Crystal, Symmetry, Theory, Average linear thermal expansion coefficient at 300 K [10⁻⁶/K]
Ba₃As₃RhN₃, Im3̄, ML-r2SCAN, 15.1
CrFeC, Pnma, ML-r2SCAN, 7.5
Sc₂GeS, R3̄m, ML-r2SCAN, 11.9
Ti3S, P42/mnm, ML-r2SCAN, 8.6